# Estimates from a network trained on simulations for materials that may not exist

Calculations on InSb(110) [F4̄3m]/SrMg₂Sb₂(101̄1) [P3̄m1] with ML-r²SCAN+rVV10 (remark: this method failed a lab check) yield a work of separation of 0.4 J/m².

With ML-r²SCAN+rVV10, we obtain for XeF₂(101) [I4/mmm]/Sb₂Te₃(0001) [R3̄m] (remark: this method failed a lab check) a work of separation of 0.3 J/m².

Calculations on HoHg(100) [Pm3̄m]/CdSe(112̄0) [P6₃mc] with ML-r²SCAN+rVV10 (remark: this method failed a lab check) yield a work of separation of 2.1 J/m².

Calculations on GaN(0001)A [P6₃mc]/GaAs(110) [F4̄3m] with ML-r²SCAN+rVV10 (remark: this method failed a lab check) yield a work of separation of 1.7 J/m².

Calculations on Al₂O₃(100) [C2/m]/Ag₂GeO₃(011) [P2₁2₁2₁] with ML-r²SCAN+rVV10 (remark: this method failed a lab check) yield a work of separation of 1.0 J/m².

Calculations on PtSi(100) [Pnma]/Hf(0001) [P6₃/mmc] with ML-r²SCAN+rVV10 (remark: this method failed a lab check) yield a work of separation of 4.4 J/m².

Calculations on TaC(100) [Fm3̄m]/CoAl₂O₄(110) [Fd3̄m] with ML-r²SCAN+rVV10 (remark: this method failed a lab check) yield a work of separation of 1.5 J/m².

Calculations on TaO₂(110) [P4₂/mnm]/Mo₂B(101) [I4/mcm] with ML-r²SCAN+rVV10 (remark: this method failed a lab check) yield a work of separation of 2.6 J/m².

Calculations on Co₂Si(001) [Pnma]/Bi₂Se₃(0001) [R3̄m] with ML-r²SCAN+rVV10 (remark: this method failed a lab check) yield a work of separation of 1.4 J/m².

With ML-r²SCAN+rVV10, we obtain for SnSe(100) [Pnma]/NaBr(100) [Fm3̄m] (remark: this method failed a lab check) a work of separation of 0.3 J/m².

With ML-r²SCAN+rVV10, we obtain for P63/mmc La(0001) on C2/c BiO2(100) (remark: this method failed a lab check) a work of separation of 5.3 J/m².

With ML-r²SCAN+rVV10, we obtain for Fm-3m Pt(100) on I41/amd YSi2(103) (remark: this method failed a lab check) a work of separation of 5.0 J/m².